All results below come from a machine-learned surrogate that estimates what the named method would give; none is a calculation or measurement. Some random noise has been added.

Within ML-HSE06, the binding energy (drop in energy from two distant neutral defects to one neutral pair) for one Pt atom in place of a host B atom as a nearest neighbour of S on the As sublattice in zinc-blende BAs comes to 1.0 eV.
Q: What is the ML-HSE06 binding energy (neutral pair relative to its separate neutral parts, positive if bound) for polar orthorhombic HfO2 containing an extra Mn atom between lattice sites and an interstitial Cr atom as nearest neighbours? A: about 0.8 eV.
Checked the ML-HSE06 association energy (energy released on pairing, with all species neutral) for Mo occupying one Be site adjacent to the P_Be substitutional defect in BeO and got 1.16 eV.
When the 1NN complex of a single vanadium interstitial with one Be atom in place of a host Ga atom in zinc-blende GaP is treated with ML-HSE06, the defect binding energy (pair and separate parts all uncharged, positive means bound) is 2.2 eV.
System: vanadium at an interstitial site next to interstitial Al in ZnO; functional: ML-HSE06; pair dissociation energy (energy needed to split the neutral pair into isolated neutral defects): about 0.54 eV.
For a complex of the N interstitial and an extra O atom between lattice sites at nearest-neighbour separation in ZrSiO4, the binding energy (cost of moving the two defects far apart, all species neutral) expected from ML-HSE06 is about 2.54 eV.
For the binding energy (drop in energy from two distant neutral defects to one neutral pair) of one P atom in place of a host As atom directly beside Ni at a site normally held by Al in zinc-blende AlAs, ML-HSE06 yields about 0.5 eV.
The ML-HSE06 value of the defect binding energy (pair and separate parts all uncharged, positive means bound) for Ba on the In sublattice immediately neighbouring one O atom in place of a host P atom in zinc-blende InP is 2.67 eV.
ML-HSE06 puts the pair stabilization energy (energy saved by combining two neutral defects into a neutral complex) for the Ga monovacancy paired with Re substituting for Ga at nearest-neighbour distance in wurtzite GaN at 2.3 eV.
Using ML-HSE06, we find that the neutral binding energy (referenced to the two isolated neutral defects, positive if pairing is favoured) for As substituting for S in the first coordination shell of a single Pd adatom in monolayer WS2 is 2.3 eV.
